Estimates, from a fitted model

ML-estimated highest phonon frequency [cm⁻¹]
Ca4LuY3O10 (calcium lutetium yttrium oxide), 671
Na5SmIrBr12 (sodium samarium iridium bromide), 237
Sr2CaO2Cu1.98N0.6Cl1.4, 658
Ca7W4O19 (calcium tungsten oxide) [C2/m, no. 12], 897
LiYbW2Se8 (lithium ytterbium tungsten selenide), 342
Au6Si2B, 510
Sr2BeP2 (strontium beryllium phosphide), 592
DySI, 294
GeSb2O4, 757
HfO6 (hafnium oxide), 1327
Ba2FeCo0.97V0.03O5.89 [I4/m, no. 87], 626
Ga3NdN4O12, 1340
SnF (tin fluoride), 305
Bi1.87Sb0.13Te3, 139
Cu2SiSe4, 428
Cd2CoWO6, 786
Sb6Br7, 191
Rb3MnH5 (rubidium manganese hydride), 1166
Sr2CaOsP6 (strontium calcium osmium phosphide), 468
La7C9N19, 2091
NdEu10Br3O15, 517
BaAsO3, 827
Ba2ZnTeO6, 717
Cs2BeSiO4, 1012